Output of a DFT surrogate for known or invented materials

## Lu2NOPd (P4/mmm)
ML-r2SCAN results
formation energy: -2.07 eV/atom

## HfN2SeTh (P2_1/m)
ML-r2SCAN results
formation energy: -2.03 eV/atom